hexagonal lanthanum bromide (10-10) on top of orthorhombic barium chloride (001) | ML-r2SCAN+rVV10 (remark: this method failed a lab check) | work of separation: 0.28 J/m²
body-centered tetragonal indium(001) on top of orthorhombic dicesium trisulfide (010) | ML-r2SCAN+rVV10 (remark: this method failed a lab check) | work of separation: 0.38 J/m²
face-centered cubic silver(111) on top of cubic zinc selenide (110) | ML-r2SCAN+rVV10 (remark: this method failed a lab check) | work of separation: 0.79 J/m²
fcc palladium(111) on top of orthorhombic lanthanum indate (001), lattice match 2 | ML-r2SCAN+rVV10 (remark: this method failed a lab check) | work of separation: 1.77 J/m²
trigonal calcium metaantimonate (11-20) on top of paraelectric barium aluminate (0001) | ML-r2SCAN+rVV10 (remark: this method failed a lab check) | work of separation: 2.08 J/m²
cubic cadmium telluride (110) on top of half-Heusler YNiSb(110) | ML-r2SCAN+rVV10 (remark: this method failed a lab check) | work of separation: 1.55 J/m²
cubic lead selenide (100) on top of orthorhombic germanium selenide (100), lattice match 2 | ML-r2SCAN+rVV10 (remark: this method failed a lab check) | work of separation: 0.46 J/m²
face-centered cubic silver(111) on top of orthorhombic Ca3VN3(100) | ML-r2SCAN+rVV10 (remark: this method failed a lab check) | work of separation: 0.97 J/m²
rhombohedral antimony(01-15) on top of monoclinic praseodymium niobate (110), lattice match 2 | ML-r2SCAN+rVV10 (remark: this method failed a lab check) | work of separation: 0.39 J/m²
C2/m NbSb2(10-1) on Pm-3m CoAl(110), fit 2 | ML-r2SCAN+rVV10 (remark: this method failed a lab check) | work of separation: 1.95 J/m²
P63/mmc Lu(0001) on P63/mmc ZrNi3(0001) | ML-r2SCAN+rVV10 (remark: this method failed a lab check) | work of separation: 3.83 J/m²
cubic aluminum phosphide (110) on top of tetragonal Ba2HfS4(110) | ML-r2SCAN+rVV10 (remark: this method failed a lab check) | work of separation: 0.82 J/m²
rhombohedral zirconium dichloride (0001) on top of tetragonal silver gallium sulfide (101) | ML-r2SCAN+rVV10 (remark: this method failed a lab check) | work of separation: 0.18 J/m²
P63/mmc Be(0001) on R-3 BaSnF6(01-12) | ML-r2SCAN+rVV10 (remark: this method failed a lab check) | work of separation: 0.57 J/m²
tetragonal ditantalum boride (101) on top of tetragonal zinc thiogallate (100) | ML-r2SCAN+rVV10 (remark: this method failed a lab check) | work of separation: 2.41 J/m²
fcc palladium(100) on top of tetragonal potassium tetrachloropalladate(II) (001) | ML-r2SCAN+rVV10 (remark: this method failed a lab check) | work of separation: 0.44 J/m²
P6/mmm ThNi2(10-10) on P21/c NdCuS2(110) | ML-r2SCAN+rVV10 (remark: this method failed a lab check) | work of separation: 2.40 J/m²
P63/mmc Pt2B(0001) on Pnma LaCrO3(001) | ML-r2SCAN+rVV10 (remark: this method failed a lab check) | work of separation: 1.79 J/m²
monoclinic arsenic telluride (201) on top of hexagonal tungsten diselenide (0001) | ML-r2SCAN+rVV10 (remark: this method failed a lab check) | work of separation: 0.25 J/m²
cubic barium telluride (100) on top of tetragonal rubidium tetrafluoroaluminate (001) | ML-r2SCAN+rVV10 (remark: this method failed a lab check) | work of separation: 0.15 J/m²
tetragonal copper dialuminide (110) on top of cubic barium stannate (110) | ML-r2SCAN+rVV10 (remark: this method failed a lab check) | work of separation: 2.31 J/m²
hexagonal manganese antimonide (10-11) on top of orthorhombic ScAlN2(010) [wurtzite (10-10)], lattice match 2 | ML-r2SCAN+rVV10 (remark: this method failed a lab check) | work of separation: 1.90 J/m²
double perovskite tricalcium tungstate (001) on top of cubic zirconia(110) | ML-r2SCAN+rVV10 (remark: this method failed a lab check) | work of separation: 2.17 J/m²
trigonal hafnium ditelluride (0001) on top of tetragonal CuAu(110) | ML-r2SCAN+rVV10 (remark: this method failed a lab check) | work of separation: 0.86 J/m²
orthorhombic zinc orthostannate (010) [spinel (110)] on top of orthorhombic BiTi8O7(010), lattice match 2 | ML-r2SCAN+rVV10 (remark: this method failed a lab check) | work of separation: 2.96 J/m²
Pnma Ni2Si(100) on F-43m InP(111)A, fit 2 | ML-r2SCAN+rVV10 (remark: this method failed a lab check) | work of separation: 2.56 J/m²
tetragonal magnesium fluoride (101) on top of α-V3S(101) | ML-r2SCAN+rVV10 (remark: this method failed a lab check) | work of separation: 1.10 J/m²
cubic lithium bromide (100) on top of orthorhombic antimony selenide (100) | ML-r2SCAN+rVV10 (remark: this method failed a lab check) | work of separation: 0.20 J/m²
C2/m As2Te3(001) on I-42d CuGaSe2(110) | ML-r2SCAN+rVV10 (remark: this method failed a lab check) | work of separation: 0.31 J/m²
rhombohedral RbHoO2(10-14) on top of orthorhombic Cd2GeAs4(001) | ML-r2SCAN+rVV10 (remark: this method failed a lab check) | work of separation: 0.48 J/m²
α-Pt2Si(100) on top of tetragonal tin(IV) fluoride (001) | ML-r2SCAN+rVV10 (remark: this method failed a lab check) | work of separation: 0.32 J/m²
hexagonal zirconium(10-10) on top of tetragonal Si3Ge(110) [diamond structure (100)] | ML-r2SCAN+rVV10 (remark: this method failed a lab check) | work of separation: 3.78 J/m²